Estimates, from a fitted model

# ML-estimated dielectric constant
Pt3(BiO3)4: 19.5
Ba2TbNbY0.0002Ce0.0178O6.04: 41.2
SrGeHf0.05Mo0.95O6: 13.6
B3Cd4EuO10: 11.2
CoHgO2: 10.4
F4Os [Fdd2]: 5.5
Gd4In6O15: 12.7
CaCo0.644Ni0.276Fe0.16Si1.92O6: 8.5